Estimates, from a fitted model

# ML-estimated volume resistivity [μΩ cm]; ML-estimated melting point [K]; ML-estimated thermal conductivity [W/(m K)]; ML-estimated polycrystalline bulk modulus [GPa]; ML-estimated formation enthalpy [eV/atom]
As2FeNiSr [I4/mmm] = 100, 1345, 9.4, 61, -0.65
Ir2SnYb = 37, 2018, 23.3, 185, -0.62
As2Mn = 170, 1105, 4.77, 68, -0.27
Os5Pd2 = 12, 2424, 68, 319, 0.08
YbLiSi3 = 62, 1199, 15.4, 68, -0.39
Te2Ge2Co3 = 240, 1079, 2.32, 82, -0.19
Au2In0.7132Ti0.2377 = 55, 1091, 14.2, 129, -0.25
Fe2Si2Tb = 90, 1802, 14.3, 128, -0.61
AgAsCoZr = 120, 1516, 8.5, 134, -0.59
Li3Nd2Ni6 = 35, 1045, 23.0, 78, -0.21
TiCo0.9Ga0.1 = 42, 1622, 25.1, 162, -0.44
AlCe2 = 150, 1031, 5.2, 37.8, -0.31
PtSm4Te = 180, 1622, 2.50, 59, -1.02
GdY3 = 110, 1572, 8.8, 39.9, -0.09
OTm = 44, 2791, 24.4, 152, -3.13
Os3Si2Ti = 90, 2268, 11.6, 277, -0.59
B7Co15Cr2Si3 = 90, 1645, 7.9, 237, -0.35
Nd13Rh4Sr3 = 160, 966, 0.62, 35.9, -0.36
MgB1.76C0.24 = 22, 1879, 49.7, 142, -0.23
N3SZr4 = 46, 2927, 26.9, 202, -1.92
HoAlIr = 56, 1905, 15.5, 130, -0.93
FeC2 = 77, 1649, 47.7, 225, 0.31
HoNi2Sn2N = 57, 1451, 14.3, 119, -0.66
GaLuPdRh [F-43m] = 25, 1667, 32.3, 147, -0.90
VB4W = 23, 2663, 52, 293, -0.52
LaBi12Ru4 = 270, 1046, 1.09, 79, -0.14
V2NSe = 200, 1974, 6.9, 156, -0.98
CNb2Tl = 40, 1988, 24.2, 169, -0.37
Ba2Ir3O9 = 290, 1542, 3.67, 129, -1.58
Nb7Ni3B8 = 38, 2407, 32.9, 269, -0.71
GeMoIr = 200, 1804, 6.6, 237, -0.27
GeSmTi3 = 130, 1761, 5.7, 92, -0.51